Machine-learning estimates, not calculations

Task: estimate the ML-estimated r2SCAN+rVV10 result for a film of P6/mmm SrPd5(0001) on Cmcm Al2TiO5(010) (remark: this method failed a lab check: work of separation).
Answer: work of separation (WoS) 1.22 J m⁻²

Task: estimate the ML-estimated r2SCAN+rVV10 result for a film of P63/mmc Hf3Al3C5(0001) on P63/mmc MnAs(10-11).
Answer: work of separation (WoS) 2.45 J m⁻²

Q: What does ML-estimated r2SCAN+rVV10 give for a film of Pmmn Cu3Sn(021) on R-3m Sb2Te2Se(0001) (remark: this method failed a lab check: work of separation)?
A: The work of separation (WoS) is 0.53 J m⁻².

Q: What does ML-estimated r2SCAN+rVV10 give for a film of P42/mnm MoO2(001) on I4/mcm Nb5Ge3(110)?
A: The work of separation (WoS) is 3.3 J m⁻².

Q: What does ML-estimated r2SCAN+rVV10 give for a film of P4/mmm TiAl(110) on Pm-3m SmRh(110)?
A: The work of separation (WoS) is 2.89 J m⁻².

Q: What does ML-estimated r2SCAN+rVV10 give for Al(111) on Ti-ended Ti2SC(0001) (211 MAX structure) (remark: this method has passed no lab check, and failed one on pairs that react)?
A: The interfacial cleavage energy is 3.65 J m⁻².

Q: What does ML-estimated r2SCAN+rVV10 give for a film of Fm-3m Al(100) on P42/mnm CoF2(100) (remark: this method failed a lab check: work of separation)?
A: The work of separation (WoS) is 1.32 J m⁻².

Task: estimate the ML-estimated r2SCAN+rVV10 result for a film of P63/mmc Os(0001) on I-42d AgGaSe2(110) (remark: this method failed a lab check: work of separation).
Answer: work of separation (WoS) 2.22 J m⁻²

Task: estimate the ML-estimated r2SCAN+rVV10 result for a film of Fd-3m LaNi2(111) on Pm-3m ScAl3(111).
Answer: work of separation (WoS) 2.2 J m⁻²

Task: estimate the ML-estimated r2SCAN+rVV10 result for a film of I41md NbAs(001) on R-3c Al2O3(0001) (remark: this method failed a lab check: work of separation).
Answer: work of separation (WoS) 1.99 J m⁻²

Q: What does ML-estimated r2SCAN+rVV10 give for a film of P4/mmm Ba2Nb5O9(001) on P63/mmc Re(0001)?
A: The work of separation (WoS) is 1.96 J m⁻².

Task: estimate the ML-estimated r2SCAN+rVV10 result for Pbcn Rh2O3(001) on Ia-3 Ho2O3(110).
Answer: work of separation (WoS) 1.9 J m⁻²

Task: estimate the ML-estimated r2SCAN+rVV10 result for a film of P-6m2 MoP(10-11) on P-3m1 TiTe2(0001).
Answer: work of separation (WoS) 1.2 J m⁻²

Task: estimate the ML-estimated r2SCAN+rVV10 result for a film of P63/mmc Ti2InN(10-10) on I4/mcm BaTe2(100) (remark: this method failed a lab check: work of separation).
Answer: work of separation (WoS) 0.92 J m⁻²

Q: What does ML-estimated r2SCAN+rVV10 give for I4/mmm Na2HgO2(001) on P212121 KAs(001)?
A: The work of separation (WoS) is 0.36 J m⁻².

Q: What does ML-estimated r2SCAN+rVV10 give for a film of P6/mmm NdGa2(10-12) on P-6m2 WC(10-10)?
A: The work of separation (WoS) is 3.11 J m⁻².